Estimates, from a fitted model

ML-estimated bandgap [eV]:
Sr₀.₉Ca₀.₁H₂: 3.78
BaI₀.₈Cl₁.₂: 6.18
Cs₂AgBi₀.₄₂Sb₀.₅₈Br₆: 2.14
PbCr₂O₄: 2.15
Cs2SnF2Br4: 3.25
Sr2YTa0.95Nb0.05O6: 4.47
SnH₅CI₂ClN₂ (space group Amm2): 1.94
SrN₂·H₂O: 3.54